Predictions of a model fitted to DFT for real and hypothetical materials.

Task: estimate the ML-r2SCAN result for Ti4Ta2Ge3C3 (C2/c).
Answer: resistivity times mean free path along worst axis 19.5 ×10⁻¹⁶ Ω m²